Calculated results with some random noise added

## monoclinic ZrO2, Si_Zr-F_i complex
approximate HSE06 results
remark: some electrons of Si_Zr–F_i(-3) may be the host's own; Si_Zr–F_i can rearrange into a lower defect
-1/-3 level, VBM-referenced: 4.97 eV